# Approximate values from a learned model for materials that may not exist (not calculations)

[ML-r2SCAN+rVV10] CaBiLiS3 (001) (space group No. 11): surface formation energy = 0.49 J/m2